Approximate values from a learned model for possibly hypothetical materials (not simulated directly)

Q: What does ML-DFT (r2SCAN) give for the (103) surface of K2PdSnSe4 [I4/mcm]?
A: The VBM depth below vacuum is 4.30 eV.

Task: estimate the ML-DFT (r2SCAN) result for a (110)-oriented surface of Br4RbSTa [No. 85].
Answer: VBM depth below vacuum 6.75 eV

Q: What does ML-DFT (r2SCAN) give for a (101)-oriented surface of AlAs6LiMgSi3 [No. 9]?
A: The VBM depth below vacuum is 5.15 eV.

Q: What does ML-r²SCAN+rVV10 give for a (100)-oriented surface of AgPSe4 [No. 2]?
A: The VBM depth below vacuum is 5.48 eV.

Task: estimate the ML-DFT (r2SCAN) result for the (10-11) surface of InV3O9 [P-6c2].
Answer: VBM depth below vacuum 7.97 eV

Task: estimate the ML-DFT (r2SCAN) result for a (011)-oriented surface of Cs2Te [No. 62].
Answer: VBM depth below vacuum 2.88 eV

Q: What does ML-DFT (r2SCAN) give for a (101)-oriented surface of ordered Hf0.5Zr0.5Zn2O4 [No. 15]?
A: The VBM depth below vacuum is 6.20 eV.

Task: estimate the ML-DFT (r2SCAN) result for a (001)-oriented surface of B4CsH16Y [No. 88].
Answer: VBM depth below vacuum 7.91 eV

Q: What does ML-DFT (r2SCAN) give for a (001)-oriented surface of CaFLaO4 [No. 62]?
A: The VBM depth below vacuum is 5.25 eV.

Task: estimate the ML-r²SCAN+rVV10 result for the (001) surface of TlSrVS4 [P21/m].
Answer: VBM depth below vacuum 5.76 eV

Task: estimate the ML-DFT (r2SCAN) result for the (001) surface of RbTa3Mo2O14 [Imm2].
Answer: VBM depth below vacuum 6.39 eV

Task: estimate the ML-r²SCAN+rVV10 result for the (001) surface of K2HgSrF6 [P21/c].
Answer: VBM depth below vacuum 6.28 eV

Task: estimate the ML-r²SCAN+rVV10 result for a (0001)-oriented surface of KLuMg6S4Se4 [No. 164].
Answer: VBM depth below vacuum 1.98 eV

Q: What does ML-r²SCAN+rVV10 give for a (100)-oriented surface of At3Ba6BiSb2 [No. 12]?
A: The VBM depth below vacuum is 3.50 eV.

Task: estimate the ML-DFT (r2SCAN) result for the (110) surface of Sc3Ga5O12 [P-1].
Answer: VBM depth below vacuum 6.91 eV

Task: estimate the ML-DFT-PBEsol result for a (11-20)-oriented surface of CaGa2O4 [No. 160].
Answer: VBM depth below vacuum 5.56 eV